Surrogate-model predictions

surrogate r2SCAN+rVV10 run on SrSn₂As₂(0001) deposited on NbSe₂(0001) finished: work of separation W_sep = 0.4 J/m2
surrogate r2SCAN+rVV10 run on NbRh₃(100) deposited on KBr(110) (remark: this method failed a lab check: work of separation) finished: work of separation W_sep = 0.8 J/m2
surrogate r2SCAN+rVV10 run on ScSe(100) deposited on YRh₂(111) finished: work of separation W_sep = 2.1 J/m2